Estimated by a model fitted to DFT

HfO2 (Pca21), Lu on Hf's site next to Zr on Hf's site / surrogate HSE06 (remark: shallow levels aren't counted) / charge-state transition level (0/−1) under the CBM 5.52 eV